ML estimates.

Formula & Space group & Case & Functional & Remark & Formation energy with Fermi level at valence band top (charge +1) [eV] \\
\hline
tetragonal ZnSiP2 (zinc silicon phosphide) & I-42d & antisite zinc on the phosphorus sublattice (ZnP), at the defect's most favorable μ limit & ML-r2SCAN with HSE06 band edges & further charges may be stable & 1.4 \\
monoclinic La2SiO5 (lanthanum oxyorthosilicate) & P2_1/c & interstitial lanthanum (La_i), at the defect's most favorable μ limit & ML-r2SCAN with HSE06 band edges & further charges may be stable & 1.4 \\
orthorhombic Ba2Al2Te5 & Aea2 & tellurium vacancy (VTe), at the defect's most favorable μ limit & ML-r2SCAN with HSE06 band edges & further charges may be stable & 0.9 \\
CaGeO3 & P-1 & Th on Ca's site, in the growth that favours it most & ML-r2SCAN with HSE06 band edges & further charges may be stable & -1.6 \\
trigonal Mg2ZnO3 & P-3m1 & nickel on the magnesium site (NiMg), at the defect's most favorable μ limit & ML-r2SCAN with HSE06 band edges & further charges may be stable & -1.1 \\
CuInSe2 & I-42d & interstitial H, in the growth that favours it most & ML-r2SCAN with HSE06 band edges & further charges may be stable & 1.1 \\
monoclinic SiS3 & P2_1/c & carbon on the sulfur site (CS), at the defect's most favorable μ limit & ML-r2SCAN+rVV10 with HSE06 band edges & further charges may be stable & 2.4 \\
monoclinic BaIn2Ge2O8 & P2_1/c & hydrogen in an interstitial position (H_i), at the defect's most favorable μ limit & ML-r2SCAN with HSE06 band edges & further charges may be stable & -2.4 \\
monoclinic Sr2VN3 & C2/c & silicon on the nitrogen site (Si_N), at the defect's most favorable μ limit & ML-r2SCAN with HSE06 band edges & further charges may be stable & 1.6 \\
Si2ON2 & Cmc21 & S on N's site, in the growth that favours it most & ML-r2SCAN with HSE06 band edges & further charges may be stable & -0.7 \\
ZnGeAs2 & I-42d & Ge vacancy, in the growth that favours it most & ML-r2SCAN+rVV10 with HSE06 band edges & further charges may be stable & 1.9 \\
tetragonal ZnSiSb2 & I-42d & interstitial antimony (Sb_i), at the defect's most favorable μ limit & ML-r2SCAN with HSE06 band edges & further charges may be stable & 3.0 \\
Cu2ZnGeS4 & I-4 & interstitial H, in the growth that favours it most & ML-r2SCAN with HSE06 band edges & further charges may be stable & 0.9 \\
cubic PbTe (lead telluride) & Fm-3m & copper on the lead site (CuPb), at the defect's most favorable μ limit & ML-r2SCAN+rVV10 with HSE06 band edges & further charges may be stable & 0.9 \\
hexagonal Sr3Ta6Ge4O26 & P-62m & nitrogen on the germanium site (NGe), at the defect's most favorable μ limit & ML-r2SCAN with HSE06 band edges & further charges may be stable & 2.6 \\
monoclinic Sr2CaMoO6 & P2_1/c & lithium on the calcium site (LiCa), at the defect's most favorable μ limit & ML-r2SCAN with HSE06 band edges & further charges may be stable & 0.2 \\